Surrogate-model predictions

surrogate r2SCAN+rVV10 run on film of Pt(111) on B-terminated NbB2(0001) (remark: this method has passed no lab check, and failed one on pairs that react) finished: ideal work of separation = 4.05 J m-2
surrogate r2SCAN+rVV10 run on hexagonal CdS(10-10) on a rhombohedral NaHoS2(10-14) substrate finished: ideal work of separation = 0.54 J m-2
surrogate r2SCAN+rVV10 run on film of Ca(001) on Mo2C(101) (remark: this method has passed no lab check, and failed one on pairs that react) finished: ideal work of separation = 2.28 J m-2
surrogate r2SCAN+rVV10 run on tetragonal YSi2(001) on a cubic Nb3Te(100) substrate finished: ideal work of separation = 2.98 J m-2
surrogate r2SCAN+rVV10 run on P63/mmc Ti(0001) on Fd-3m MgCu2(111) finished: ideal work of separation = 4.19 J m-2
surrogate r2SCAN+rVV10 run on film of RuAl(110) on Na2O(111) (remark: this method failed a lab check: a work of adhesion's change between two substrates) finished: ideal work of separation = 0.59 J m-2
surrogate r2SCAN+rVV10 run on tetragonal Ti4O5(100) on an orthorhombic CaCl2(100) substrate (remark: this method failed a lab check: work of separation) finished: ideal work of separation = 1.07 J m-2
surrogate r2SCAN+rVV10 run on cubic LaH2(111) on a hexagonal AlB2(0001) substrate finished: ideal work of separation = 2.79 J m-2
surrogate r2SCAN+rVV10 run on film of V(110) on PdSi(111) (remark: this method has passed no lab check, and failed one on pairs that react) finished: ideal work of separation = 4.11 J m-2
surrogate r2SCAN+rVV10 run on cubic Ni3Ge(110) on a tetragonal Zr9S2(101) substrate finished: ideal work of separation = 4.56 J m-2
surrogate r2SCAN+rVV10 run on cubic TiW(110) [bcc (110)] on a tetragonal HfSiS(001) substrate finished: ideal work of separation = 2.55 J m-2
surrogate r2SCAN+rVV10 run on orthorhombic TaNi3(010) on a cubic LaP(100) substrate (remark: this method failed a lab check: work of separation) finished: ideal work of separation = 3.4 J m-2
surrogate r2SCAN+rVV10 run on P63/mmc Pm(0001) on Fd-3m Si(111) (remark: this method failed a lab check: work of separation) finished: ideal work of separation = 3.3 J m-2
surrogate r2SCAN+rVV10 run on tetragonal Pt3Ge(211) on a hexagonal YbSi2(10-11) substrate finished: ideal work of separation = 3.18 J m-2
surrogate r2SCAN+rVV10 run on tetragonal HfH2(101) on an orthorhombic Ag2BaSnSe4(010) substrate (remark: this method failed a lab check: work of separation) finished: ideal work of separation = 1.28 J m-2
surrogate r2SCAN+rVV10 run on tetragonal BaS3(100) on a tetragonal BPO4(100) substrate finished: ideal work of separation = 0.96 J m-2